A fitted model's guesses for possibly hypothetical materials (not simulated directly):

ML-evGW0 predicts that Nd2Si2O7 (P2_1/c, No. 14) (remark: 4f levels left out) has an estimated band gap of 8.12 eV.
ML-HSE predicts that LiAcSi6Se6S2 (P1) has an estimated band gap of 2.10 eV.
ML-evGW0 gives ZnInSb2Pt2 (C2/c, No. 15) an estimated band gap of 0.20 eV.
ML-HSE predicts that Ca4SbCl5 (C2/m, No. 12) has an estimated band gap of 2.06 eV.
ML-HSE predicts that La2Y2PdP4 (P-4m2) has an estimated band gap of 0.00 eV.
ML-HSE gives As13H19BO3 (P-1, No. 2) an estimated band gap of 2.00 eV.
ML-G0W0 with spin-orbit coupling predicts that AgTiO3 (P2_1/c, No. 14) has an estimated band gap of 1.12 eV.
ML-HSE predicts that KNd(SeO4)2 (P-1, No. 2) (remark: 4f levels left out) has an estimated band gap of 5.86 eV.
ML-HSE predicts that NbV2Sn3Sb6 (Pm) has an estimated band gap of 0.00 eV.
ML-HSE gives Ni3Cr4S9 (C2/c) an estimated band gap of 0.74 eV.
ML-HSE gives ZnAu2O4 (P4_122, No. 91) an estimated band gap of 2.64 eV.
ML-DD-RSH-CAM with spin-orbit coupling predicts that ordered Mg0.25Zn0.75Te0.25S0.75 (P3m1, No. 156) has an estimated band gap of 2.12 eV.
ML-DD-RSH-CAM predicts that Ba3Zn2O5 (Cmce) has an estimated band gap of 4.83 eV.
ML-HSE predicts that Sr16Sn8S35 (C2, No. 5) has an estimated band gap of 2.41 eV.
ML-HSE predicts that Mg12ZrFe2Ge2Os3 (I-42m) has an estimated band gap of 0.13 eV.
ML-HSE predicts that MnCo2P4WO16 (P-1, No. 2) has an estimated band gap of 2.81 eV.
ML-HSE predicts that Ag2Al2PdO6 (C2/m, No. 12) has an estimated band gap of 2.64 eV.
ML-HSE gives AgCrHfS4 (Imma, No. 74) an estimated band gap of 1.63 eV.
ML-HSE gives K2Hf3O6(O2) (P-1, No. 2) an estimated band gap of 5.22 eV.
ML-HSE predicts that CaScInTe4 (Pnma, No. 62) has an estimated band gap of 1.37 eV.
ML-HSE predicts that Ge2BP (P4/m, No. 83) has an estimated band gap of 0.41 eV.
ML-HSE gives Bi2VSe4 (C2/m, No. 12) an estimated band gap of 1.21 eV.
ML-DD-RSH-CAM with spin-orbit coupling predicts that Bi3TeS5 (Cm, No. 8) has an estimated band gap of 0.81 eV.
ML-GW (G₀W₀@r2SCAN) gives calcium ferrite-type SrIn2O4 an estimated band gap of 3.95 eV.